| Compound | Symmetry | System | Method | Remark | Result |
|---|---|---|---|---|---|
| Cs3TaTe2S2 | Fmm2 | - | ML-r2SCAN+rVV10 | - | formation energy -1.26 eV/atom |
| crystalline Zr3TaC4 on an amorphous ZrO2 substrate, interfacial oxygen 4.5 nm⁻² | - | - | ML-r2SCAN meta-GGA | a learned potential made the glass; this method failed a lab check | effective work function 3.53 eV |
| Cu(100)/1L-PdS2 junction | - | - | ML-r2SCAN+rVV10 with HSE06 band edges | this method failed a lab check | electron barrier 0.58 eV |
| HfRh3/ZnSe(001) interface | - | - | ML-r2SCAN with HSE06 band edges | this method failed a lab check | electron barrier 1.04 eV |
| Cd(0001)/AlF3(01−12) interface | - | - | ML-r2SCAN+rVV10 with HSE06 band edges | - | electron barrier 1.32 eV |
| In(001)/1L-ZrNCl junction | - | - | ML-r2SCAN+rVV10 with HSE06 band edges | this method failed a lab check | electron barrier 0.18 eV |
| SrGa2O4 | Cmcm | - | ML-PBE0 | without LO-TO splitting | highest zone-center phonon 714 cm-1 |
| amorphous hafnium silicon zirconium oxide (Si/(Hf+Si+Zr) = 0.33, Zr/(Hf+Si+Zr) = 0.12) | - | - | ML-r2SCAN+rVV10 | a learned potential made the glass | density 6.52 g/cm³ |
| KNbO3 | P-1 | - | ML-r2SCAN meta-GGA | without LO-TO splitting | highest zone-center phonon 862 cm-1 |
| V5Sb4 | I4/m | (110) surface | ML-r2SCAN meta-GGA | - | adsorption energy of COOH by r2SCAN -0.85 eV |
| K3Li6Y4Sb4As3 | P2 | temperature: 300 | ML-r2SCAN meta-GGA | - | mean lattice thermal conductivity with one isotope of each element at 300 K by the Boltzmann equation in r2SCAN 2.12 W/(m K) |
| bcc Cr(100) on top of tetragonal AlGaAs2(001) [zincblende (100)] | - | - | ML-r2SCAN+rVV10 | this method failed a lab check | work of separation 1.85 J/m² |